Approximate values from a learned model for real and hypothetical materials:

| crystal | space group | system | method | remark | transition level above valence band (0/-1) [eV] |
|---|---|---|---|---|---|
| BaPd2Se4 | P21/m | Sm on Pd's site | ML-r²SCAN with HSE06 band edges | further charges may be stable; 4f levels left out | 1.1 |
| LaAlO3 | P21, monoclinic | La self-interstitial (La_i) | ML-r²SCAN with HSE06 band edges | further charges may be stable | 5.6 |
| NH4CsF2 | Pnma, orthorhombic | F self-interstitial (F_i) | ML-DD-RSH-CAM | further charges may be stable | 5.3 |
| calcium titanate-type MgAl2O4 | - | Cu substitutional on Mg (CuMg) | ML-HSE06 | further charges may be stable | 4.0 |
| AgInP2Se6 | P-31c, trigonal | Sb substitutional on Se (SbSe) | ML-r²SCAN+rVV10 with HSE06 band edges | further charges may be stable | 1.0 |
| ZnSiSe2 | Pnma, orthorhombic | Si vacancy (VSi) | ML-r²SCAN+rVV10 with HSE06 band edges | further charges may be stable | 0.5 |
| KTaO3 | C2/m | W on Ta's site | ML-r²SCAN with HSE06 band edges | further charges may be stable | 4.8 |
| Zn4SeS3 | P-43m, cubic | N substitutional on S (NS) | ML-r²SCAN with HSE06 band edges | further charges may be stable | 0.2 |
| PbZr3O8 | I-42m, tetragonal | Nb substitutional on Pb (NbPb) | ML-r²SCAN with HSE06 band edges | further charges may be stable | 3.5 |
| LiSi3N4 | Cm, monoclinic | Ag substitutional on Si (AgSi) | ML-HSE06 | further charges may be stable | 1.3 |
| CaFe2O4-type SrSc2O4 | - | Ni substitutional on Sc (NiSc) | ML-HSE06 | further charges may be stable | 1.3 |
| Ti2Ni2AlBi | I-42d | Ti vacancy | ML-r²SCAN with HSE06 band edges | further charges may be stable | 0.3 |
| BeZnSi2As4 | I-4, tetragonal | C substitutional on As (CAs) | ML-HSE06 | further charges may be stable | 0.0 |
| monoclinic Ba2BiSbO6 | - | N substitutional on O (NO) | ML-r²SCAN with HSE06 band edges | further charges may be stable | 0.6 |
| MgHfN2 | I41/amd, tetragonal | S substitutional on N (SN) | ML-HSE06 | further charges may be stable | 2.2 |
| AuCuCdSiSe4 | I-4, tetragonal | Se vacancy (VSe) | ML-DD-RSH-CAM | further charges may be stable | 1.3 |